compound & method & remark & ΔVt [V] \\
\hline
amorphous SiO2/HfO2 with an oxide layer of 75% C and 25% Gd & ML-DFT-r2SCAN & a learned potential made the glass; this method failed a lab check; the HfO2 is largely crystalline & -0.555 \\
amorphous SiO$_{2}$/HfO$_{2}$ stack with a layer of uranium oxide & ML-DFT-r2SCAN & a learned potential made the glass; this method failed a lab check; the HfO2 is largely crystalline & -0.257 \\
amorphous SiO2/HfO2 with an oxide layer of 50% Te and 50% V & ML-DFT-r2SCAN & a learned potential made the glass; this method failed a lab check; the HfO2 is largely crystalline & -0.665 \\
a-SiO$_{2}$/a-HfO$_{2}$ interface with Lu–Mo oxide interlayer (cation ratio 50:50) & ML-DFT-r2SCAN & a learned potential made the glass; this method failed a lab check; the HfO2 is largely crystalline & -0.119 \\
a-SiO$_{2}$/a-HfO$_{2}$ interface with Pm–Sr oxide interlayer (cation ratio 75:25) & ML-DFT-r2SCAN & a learned potential made the glass; this method failed a lab check; the HfO2 is largely crystalline & -0.748 \\
a-SiO$_{2}$/a-HfO$_{2}$ interface with P–Mo oxide interlayer (cation ratio 75:25) & ML-DFT-r2SCAN & a learned potential made the glass; this method failed a lab check; the HfO2 is largely crystalline & -0.457 \\
a-SiO$_{2}$/a-HfO$_{2}$ interface with Eu–Ba oxide interlayer (cation ratio 50:50) & ML-DFT-r2SCAN & a learned potential made the glass; this method failed a lab check; the HfO2 is largely crystalline & -0.977 \\
a-SiO$_{2}$/a-HfO$_{2}$ interface with B–Ra oxide interlayer (cation ratio 75:25) & ML-DFT-r2SCAN & a learned potential made the glass; this method failed a lab check; the HfO2 is largely crystalline & -0.689 \\
a-SiO$_{2}$/a-HfO$_{2}$ interface with Ge–Zr oxide interlayer (cation ratio 50:50, total cation dose 10.9×10¹⁴ cm⁻²) & ML-DFT-r2SCAN & a learned potential made the glass; this method failed a lab check; the HfO2 is largely crystalline & -0.083 \\
a-SiO$_{2}$/a-HfO$_{2}$ interface with Ga–La oxide interlayer (cation ratio 50:50) & ML-DFT-r2SCAN & a learned potential made the glass; this method failed a lab check; the HfO2 is largely crystalline & -0.357 \\
amorphous SiO2/HfO2 with an oxide layer of 75% Ce and 25% V & ML-DFT-r2SCAN & a learned potential made the glass; this method failed a lab check; the HfO2 is largely crystalline & -0.469 \\
a-SiO$_{2}$/a-HfO$_{2}$ interface with C–Tm oxide interlayer (cation ratio 75:25) & ML-DFT-r2SCAN & a learned potential made the glass; this method failed a lab check; the HfO2 is largely crystalline & -0.463 \\
amorphous SiO2/HfO2 with an oxide layer of 50% Ac and 50% Sn & ML-DFT-r2SCAN & a learned potential made the glass; this method failed a lab check; the HfO2 is largely crystalline & -0.401 \\
a-SiO$_{2}$/a-HfO$_{2}$ interface with Ca–Sn oxide interlayer (cation ratio 75:25) & ML-DFT-r2SCAN & a learned potential made the glass; this method failed a lab check; the HfO2 is largely crystalline & -0.691 \\
a-SiO$_{2}$/a-HfO$_{2}$ interface with Tm–P oxide interlayer (cation ratio 75:25) & ML-DFT-r2SCAN & a learned potential made the glass; this method failed a lab check; the HfO2 is largely crystalline & -0.260 \\
a-SiO$_{2}$/a-HfO$_{2}$ interface with Tb–Ga oxide interlayer (cation ratio 75:25) & ML-DFT-r2SCAN & a learned potential made the glass; this method failed a lab check; the HfO2 is largely crystalline & -0.321 \\